Surrogate-model predictions

Formula	Theory	Remark	Result
cubic YN(100)/cubic ZnTe(110) interface	ML-r²SCAN+rVV10	-	separation work 0.5 J/m²
tetragonal CuAl2(211)/body-centered cubic Ra(110) interface	ML-r²SCAN+rVV10	-	separation work 1.5 J/m²
orthorhombic LaRh(001)/orthorhombic LaLuO3(001) interface	ML-r²SCAN+rVV10	this method failed a lab check: work of separation	separation work 1.6 J/m²
hexagonal Ti2AlC(0001)/cubic HfB12(100) interface	ML-r²SCAN+rVV10	-	separation work 5.2 J/m²
hexagonal TaB2(0001)/hexagonal Sc5Si3(0001) interface	ML-r²SCAN+rVV10	-	separation work 4.2 J/m²
Pm-3m CoAl(111) on Pm-3n V3Sb(111)	ML-r²SCAN+rVV10	-	separation work 5.7 J/m²
orthorhombic Hf3AlN(010)/orthorhombic CrB(021) interface	ML-r²SCAN+rVV10	-	separation work 6.1 J/m²
P-3m1 Sc2C(0001) on I-42m Cu2HgGeS4(103)	ML-r²SCAN+rVV10	this method failed a lab check: work of separation	separation work 3.2 J/m²
orthorhombic ScGe2(010)/hexagonal Ta4AlC3(0001) interface	ML-r²SCAN+rVV10	-	separation work 4.4 J/m²
Pnma BaCeO3(010) on F-43m AlSb(100)	ML-r²SCAN+rVV10	-	separation work 1.7 J/m²
Zr(0001) on Zr-ended SrZrO3(101) (orthorhombic perovskite structure)	ML-r²SCAN+rVV10	this method failed a lab check: a work of adhesion's change between two substrates	ideal work of separation (W_sep) 2 J/m²
hexagonal Ho(10-10)/trigonal CaMg2As2(0001) interface	ML-r²SCAN+rVV10	this method failed a lab check: work of separation	separation work 1.5 J/m²
C2/c Ba2ZnO3(001) on P213 ZrOS(100)	ML-r²SCAN+rVV10	-	separation work 2 J/m²
tetragonal MoO2(100)/hexagonal Zr5Si3(10-10) interface	ML-r²SCAN+rVV10	-	separation work 3.1 J/m²
face-centered cubic Pd(111)/tetragonal Mo2N(101) interface	ML-r²SCAN+rVV10	-	separation work 4.8 J/m²
Pm-3m LuPd(110) on R-3c AlF3(0001)	ML-r²SCAN+rVV10	this method failed a lab check: work of separation	separation work 1.6 J/m²
hexagonal Nb2AlC(0001)/hexagonal Dy(10-10) interface	ML-r²SCAN+rVV10	-	separation work 3.2 J/m²
I4/mcm Ta5Si3(110) on Cmcm Al2TiO5(010)	ML-r²SCAN+rVV10	this method failed a lab check: work of separation	separation work 1.8 J/m²
Cu3Au-type NbIr3(110)/cubic Rb2S(110) interface	ML-r²SCAN+rVV10	this method failed a lab check: work of separation	separation work 1.5 J/m²
Pm-3m RuAl(100) on Fm-3m TbTe(100)	ML-r²SCAN+rVV10	-	separation work 3.2 J/m²
monoclinic MoO2(100)/rhombohedral KTbS2(10-14) interface	ML-r²SCAN+rVV10	this method failed a lab check: work of separation	separation work 0.9 J/m²
Pnma PdGe(101) on Fd-3m HfMo2(111)	ML-r²SCAN+rVV10	-	separation work 4 J/m²
orthorhombic CaAg(010)/AlB2-type ThNi2(0001) interface	ML-r²SCAN+rVV10	-	separation work 2.3 J/m²
A15 W(110)/D0a Cu3Al(001) interface	ML-r²SCAN+rVV10	-	separation work 4 J/m²